BaZn2Al2N4 (barium zinc aluminum nitride) in P4/m, #83 by ML-HSE → predicted least direct gap 3.03 eV
Hg2GeTe4 in Fddd by ML-r²SCAN → predicted least direct gap 0.45 eV
MnHf2SbO6 in R3, #146 by ML-r2SCAN+U → predicted least direct gap 2.26 eV
RbOsO4 (rubidium osmium oxide) in I4_1/a, #88 by ML-r2SCANh → predicted least direct gap 1.54 eV
CoMnP2O6 in P21/c by ML-r2SCAN+U → predicted least direct gap 3.39 eV
SrP6N12H4 in Fmm2, #42 by ML-HSE → predicted least direct gap 6.03 eV
Ca3GdSb3 (calcium gadolinium antimonide) in Cc, #9 by ML-HSE → predicted least direct gap 1.04 eV
PbCrF5 in C2/c by ML-r2SCAN+U → predicted least direct gap 3.22 eV